Estimated by a model fitted to DFT

Task: estimate the ML-r2SCAN+rVV10 result for a film of monoclinic tantalum diantimonide (101̄) on hexagonal magnesium(0001).
Answer: work of separation 1.06 J/m²

Q: What does ML-r2SCAN+rVV10 give for a film of orthorhombic barium zinc oxysulfide (110) on trigonal hafnium diselenide (0001)?
A: The work of separation is 0.46 J/m².

Task: estimate the ML-r2SCAN+rVV10 result for a film of β-Ta₂N(101̄0) on hexagonal Nb₃Se₄(101̄0).
Answer: work of separation 1.96 J/m²

Q: What does ML-r2SCAN+rVV10 give for a film of cubic silicon(110) on cubic boron nitride (110)?
A: The work of separation is 1.07 J/m².